- cubic CuIr<sub>2</sub>S<sub>4</sub> in Fd-3m, neutral Cu vacancy, at the Cu-rich extreme: ML-r2SCAN meta-GGA change of net moment -0.01 μB
- triclinic SrNb<sub>4</sub>VO<sub>12</sub> in P1, neutral Sr vacancy, at the Sr-rich extreme: ML-r²SCAN+U change of net moment 0.17 μB
- tetragonal LaZn<sub>2</sub>Ge<sub>2</sub> in I4/mmm, neutral Zn vacancy, at the Zn-rich extreme: ML-r2SCAN meta-GGA change of net moment 0.00 μB
- MnSe2 in R3m, neutral Mn vacancy, Mn-rich: ML-r²SCAN+rVV10 change of net moment -4.67 μB
- trigonal KNiCoF<sub>6</sub> in P312, neutral F vacancy, at the F-rich extreme: ML-r²SCAN+U+rVV10 change of net moment 0.85 μB
- orthorhombic MgP<sub>2</sub>O<sub>5</sub> in Cmcm, neutral Mg vacancy, at the Mg-rich extreme: ML-r²SCAN+U change of net moment 1.00 μB
- tetragonal WB in I4<sub>1</sub>/amd, neutral B vacancy, at the B-rich extreme: ML-r2SCAN meta-GGA change of net moment 0.01 μB
- Mn13Ga9 in C2/m, neutral Ga vacancy, Ga-rich: ML-r2SCAN meta-GGA change of net moment 0.76 μB
- tetragonal EuAlFeSiGe in I4/mmm, neutral Fe vacancy, at the Fe-rich extreme: ML-r2SCAN meta-GGA change of net moment 2.53 μB
- orthorhombic ordered CdTe<sub>0.875</sub>S<sub>0.125</sub> in C222, neutral Te vacancy, at the Te-rich extreme: ML-r²SCAN+rVV10 change of net moment 0.00 μB
- monoclinic SrCu<sub>2</sub>Sb<sub>3</sub>P in Pm, neutral Cu vacancy, at the Cu-rich extreme: ML-r2SCAN meta-GGA change of net moment 0.00 μB
- rhombohedral Cd<sub>4</sub>IrO<sub>6</sub> in R-3c, neutral O vacancy, at the O-rich extreme: ML-r2SCAN meta-GGA change of net moment -0.01 μB
- La2MnCaS6 in P21/c, neutral Mn vacancy, Mn-rich: ML-r2SCAN meta-GGA change of net moment 1.11 μB
- monoclinic La<sub>2</sub>CoTeO<sub>6</sub> in P2<sub>1</sub>/c, neutral Te vacancy, at the Te-rich extreme: ML-r²SCAN+U change of net moment 1.23 μB
- orthorhombic Fr<sub>2</sub>CdH<sub>4</sub> in Pnma, neutral Cd vacancy, at the Cd-rich extreme: ML-r2SCAN meta-GGA change of net moment 0.00 μB
- hexagonal Y<sub>3</sub>CrWO<sub>6</sub>S<sub>3</sub> in P6<sub>3</sub>/m, neutral W vacancy, at the W-rich extreme: ML-r2SCAN meta-GGA change of net moment 0.38 μB